Estimates for ideal, clean interfaces

Ti3AlN (110) (Pm-3m) on Cd (0001) (P63/mmc)
functional: estimated r2SCAN+rVV10
work of separation W_sep: 2.6 J m⁻²

Ni (110) (Fm-3m) on Li2Se (111) (Fm-3m)
functional: estimated r2SCAN+rVV10
remark: this method failed a lab check: work of separation
work of separation W_sep: 1.2 J m⁻²